ML estimates for real and hypothetical materials:

According to ML-r2SCAN, Ta₂Nb₂VMo (C2/m) has a volume-normalized absorption cross section of a small nanosphere in water (700–1350 nm) of 4.17 μm²/μm³.

At the ML-r2SCAN level, Ca₂Sc₉Fe₉Au₄ (R3̄m) shows a volume-normalized absorption cross section of a small nanosphere in water (700–1350 nm) of 5.71 μm²/μm³.

According to ML-r2SCAN, Sr₆ZnSi₉Ag₁₂Ir₂ (P1) has a volume-normalized absorption cross section of a small nanosphere in water (700–1350 nm) of 6.35 μm²/μm³.

At the ML-r2SCAN level, SrMn₄Al₂Ge₄ (I4/mmm) shows a volume-normalized absorption cross section of a small nanosphere in water (700–1350 nm) of 4.45 μm²/μm³.

At the ML-r2SCAN level, PrPd₃Be₂ (Pnma) shows a volume-normalized absorption cross section of a small nanosphere in water (700–1350 nm) of 5.18 μm²/μm³.

According to ML-r2SCAN, Co₅Ni₃₅IrRh₇ (Cm) has a volume-normalized absorption cross section of a small nanosphere in water (700–1350 nm) of 3.17 μm²/μm³.

According to ML-r2SCAN, B₄Mo₂Os₂Rh (Amm2) has a volume-normalized absorption cross section of a small nanosphere in water (700–1350 nm) of 3.56 μm²/μm³.

According to ML-r2SCAN, Zn₈H₁₅Pd₁₂ (Pm3̄m) has a volume-normalized absorption cross section of a small nanosphere in water (700–1350 nm) of 6.64 μm²/μm³.